Surrogate-model predictions

| Crystal | Theory | Remark | Work of separation [J/m²] |
|---|---|---|---|
| YB4(001)/K2PtCl6(100) stack | estimated r2SCAN+rVV10 | this method failed a lab check: work of separation | 1.26 |